Surrogate-model predictions

Formula, Functional, Remark, Work of separation W_sep [J m-2]
Si₃N₄(101̄0) (α-silicon nitride structure)/Ca(111) interface, ML-predicted r2SCAN+rVV10, this method failed its lab check, 2.81
tetragonal PdHg(101)/tetragonal Y₂BiO₂(101) interface, ML-predicted r2SCAN+rVV10, -, 1.09
tetragonal TiSb₂(101)/B2 TbMg(100) interface, ML-predicted r2SCAN+rVV10, -, 2.56
fcc Au(111)/tetragonal Ta₂Ni(101) interface, ML-predicted r2SCAN+rVV10, -, 4.01